Estimates for ideal, clean interfaces

[estimated r²SCAN+rVV10] rock-salt KF(100) covered by hexagonal InN(11-20): W_sep = 0.44 J/m2
[estimated r²SCAN+rVV10] SnSe(100) (Pnma) covered by tetragonal Ta2Ni(211) (remark: this method failed a lab check: work of separation): W_sep = 2.39 J/m2
[estimated r²SCAN+rVV10] hexagonal Ru(10-10) covered by orthorhombic YGe(010): W_sep = 4.06 J/m2
[estimated r²SCAN+rVV10] tetragonal ZnGeAs2(110) covered by orthorhombic ScGe2(021) (remark: this method failed a lab check: work of separation): W_sep = 1.45 J/m2